Estimated by a model fitted to DFT

crystal  theory  remark  work of interfacial separation [J m-2]
MnGa(001)/V2B3(010) junction  estimated r2SCAN+rVV10  -  4.48
YGa2(0001)/TmIn3(111) junction  estimated r2SCAN+rVV10  -  2.11
Ru(10-10)/OsAl2(110) junction  estimated r2SCAN+rVV10  this method failed a lab check: work of separation  4.97
Si(111)/Ca3GeO(121) junction  estimated r2SCAN+rVV10  -  1.89